None of the values below was calculated or measured; each is a machine-learned estimate of what the named method would yield. Some random noise has been added.

Note on Ta2C(01-11) covered first with manganese at 4.8 atoms per nm² and then with Ce(001) (remark: this method has passed no lab check, and failed one on pairs that react): work of adhesion (energy per area to part the interface into relaxed surfaces, leaving the impurity where the energy is lower) with surrogate r²SCAN+rVV10 is about 3.5 J m-2.
The relaxed work of separation (impurity left on the energetically preferred surface) that surrogate DFT-r2SCAN assigns to Ag(111) on CaMoO4(112) with 3.0 atoms of oxygen per square nanometre between them (remark: not checked against measurements) is 0.8 J m-2.
Q: What is the surrogate r²SCAN+rVV10 interfacial work of separation for the Sc(0001)/VB(101) interface with 4.4e14 manganese atoms per square centimetre (remark: this method has passed no lab check, and failed one on pairs that react)? A: 4.20 J m-2.
The short answer is that the surrogate DFT-r2SCAN interfacial work of separation for an overlayer of Ag(001) on WO2(111) with 9.1 atoms of magnesium per square nanometre at the buried interface (remark: not checked against measurements) is 1.3 J m-2.
For reference, the surrogate r²SCAN+rVV10 interfacial work of separation (both surfaces relaxed, impurity retained by the one that binds it more strongly) for the Re(0001)-on-WO3(010) interface carrying 7.2 sulfur atoms per square nanometre (remark: this method failed a lab check: a work of adhesion's change between two substrates) is about 0.62 J m-2.
Method: surrogate DFT-r2SCAN; property: relaxed adhesion energy (work per area to split the interface, minimized over which surface keeps the impurity); structure: the K(110)/GaN(10-10) interface after the addition of silicon at 2.08 monolayer coverage (remark: not checked against measurements); value: 1.1 J m-2.
Note that the surrogate DFT-r2SCAN relaxed work of separation (impurity left on the energetically preferred surface) for the Ag(001)/RuB2(110) junction incorporating 4.6e14 atoms/cm² of boron (remark: not checked against measurements) is about 2.10 J m-2.
The surrogate DFT-r2SCAN prediction for the impurity-modified work of separation of a layer of Ta(110) on a substrate of tetragonal zirconia-type HfO2(001) with zirconium at 3.9 atoms per nm² sandwiched between them (remark: not checked against measurements) is 1.38 J m-2.
Surrogate DFT-r2SCAN predicts the film-substrate work of separation (including relaxation, with the impurity remaining on the surface where it is more stable) for Mo(110) deposited over fluorine at a coverage of 0.29 ML on Co-terminated CoSi(111) (remark: not checked against measurements) to be about 2.1 J m-2.
